Estimates for ideal, clean interfaces

Q: What does ML-estimated r2SCAN+rVV10 give for P-3m1 TiSe2(0001) on Fm-3m Ir(111)?
A: The work of separation is 1.43 J/m².

Q: What does ML-estimated r2SCAN+rVV10 give for a film of tetragonal VNi3 (112) on tetragonal TiAl3 (112)?
A: The work of separation is 4.29 J/m².

Q: What does ML-estimated r2SCAN+rVV10 give for a film of orthorhombic Ni3B (010) on cubic LaB6 (111)?
A: The work of separation is 3.5 J/m².

Task: estimate the ML-estimated r2SCAN+rVV10 result for a film of hexagonal BeO (10-10) on thortveitite-type In2Si2O7 (010).
Answer: work of separation 0.94 J/m²

Task: estimate the ML-estimated r2SCAN+rVV10 result for a film of monoclinic Co2Al9 (101) on GaSe (0001) [P6_3/mmc] (remark: this method failed a lab check: work of separation).
Answer: work of separation 0.59 J/m²

Task: estimate the ML-estimated r2SCAN+rVV10 result for a film of orthorhombic CrB (010) on hexagonal LaGa2 (0001).
Answer: work of separation 3.43 J/m²

Task: estimate the ML-estimated r2SCAN+rVV10 result for a film of cubic Ca (110) on rhombohedral Zr3O (10-11).
Answer: work of separation 1.87 J/m²

Task: estimate the ML-estimated r2SCAN+rVV10 result for a film of face-centered cubic Ag (110) on tetragonal W5Si3 (110).
Answer: work of separation 2.49 J/m²

Q: What does ML-estimated r2SCAN+rVV10 give for a film of cubic FeCo (110) on hcp Os (10-11)?
A: The work of separation is 5.38 J/m².

Task: estimate the ML-estimated r2SCAN+rVV10 result for a film of L12 ThRh3 (100) on cubic ZnAl2O4 (100) (remark: this method failed a lab check: work of separation).
Answer: work of separation 2.55 J/m²

Task: estimate the ML-estimated r2SCAN+rVV10 result for P4/mmm CuAu(101) on Fd-3m Si(110) (remark: this method failed a lab check: work of separation).
Answer: work of separation 2.5 J/m²

Q: What does ML-estimated r2SCAN+rVV10 give for a film of tetragonal Hf3Te2 (001) on rhombohedral PtTe (0001)?
A: The work of separation is 0.38 J/m².

Task: estimate the ML-estimated r2SCAN+rVV10 result for a film of cubic CaS (100) on hexagonal MoS2 (0001).
Answer: work of separation 0.35 J/m²

Task: estimate the ML-estimated r2SCAN+rVV10 result for a film of TiSi2 (111) [Fddd] on fluorite-type PtIn2 (110).
Answer: work of separation 1.9 J/m²

Q: What does ML-estimated r2SCAN+rVV10 give for a film of orthorhombic Co2Si (100) on tetragonal Ta5Si3 (110)?
A: The work of separation is 5.44 J/m².

Task: estimate the ML-estimated r2SCAN+rVV10 result for a film of trigonal Ni2In3 (01-11) on rock-salt GdSb (100).
Answer: work of separation 1.5 J/m²

Task: estimate the ML-estimated r2SCAN+rVV10 result for a film of hexagonal VP (10-10) on hexagonal NbAu2 (10-10).
Answer: work of separation 4.04 J/m²

Task: estimate the ML-estimated r2SCAN+rVV10 result for a film of cubic YZn (100) on α-W (100).
Answer: work of separation 4.04 J/m²

Q: What does ML-estimated r2SCAN+rVV10 give for P4/mmm CoPt(100) on Pbam Y4C5(110)?
A: The work of separation is 3.2 J/m².

Q: What does ML-estimated r2SCAN+rVV10 give for a film of trigonal ZrTe2 (0001) on orthorhombic Y3GaO6 (110) (remark: this method failed a lab check: work of separation)?
A: The work of separation is 0.43 J/m².

Task: estimate the ML-estimated r2SCAN+rVV10 result for a film of cubic ScF3 (100) on orthorhombic KNbO3 (010).
Answer: work of separation 1.52 J/m²

Task: estimate the ML-estimated r2SCAN+rVV10 result for a film of trigonal Ta2C (10-10) on cubic TiC (100).
Answer: work of separation 4.64 J/m²

Task: estimate the ML-estimated r2SCAN+rVV10 result for C2/m As2Te3(001) on I4/mmm Ba2PbO4(112).
Answer: work of separation 0.78 J/m²

Q: What does ML-estimated r2SCAN+rVV10 give for a film of bcc Cr (110) on face-centered cubic Ag (100)?
A: The work of separation is 2.85 J/m².

Q: What does ML-estimated r2SCAN+rVV10 give for a film of rhombohedral Ba3W2O9 (11-20) on tetragonal ZnF2 (101)?
A: The work of separation is 0.81 J/m².

Q: What does ML-estimated r2SCAN+rVV10 give for Fm-3m TaN(100) on Pna21 BeSiN2(010) (remark: this method failed a lab check: work of separation)?
A: The work of separation is 2.29 J/m².

Q: What does ML-estimated r2SCAN+rVV10 give for a film of face-centered cubic Ag (111) on tetragonal InGaP2 (100) [zincblende (110)] (remark: this method failed a lab check: work of separation)?
A: The work of separation is 1.22 J/m².

Q: What does ML-estimated r2SCAN+rVV10 give for a film of cubic BaNbO3 (100) on CsCl-type NdHg (110)?
A: The work of separation is 1.89 J/m².

Task: estimate the ML-estimated r2SCAN+rVV10 result for a film of pyrochlore Lu2Sn2O7 (110) on cubic Li2S (110).
Answer: work of separation 0.96 J/m²

Q: What does ML-estimated r2SCAN+rVV10 give for a film of tetragonal Pd4S (001) on cubic ZrB12 (100)?
A: The work of separation is 4.15 J/m².

Q: What does ML-estimated r2SCAN+rVV10 give for a film of tetragonal ZnGeAs2 (110) on trigonal Hf2N2S (0001)?
A: The work of separation is 0.65 J/m².

Q: What does ML-estimated r2SCAN+rVV10 give for Rh (001) in contact with δ-MoN-structured MoN (10−10) (remark: this method has passed no lab check, and failed one on pairs that react)?
A: The work of separation is 3.79 J/m².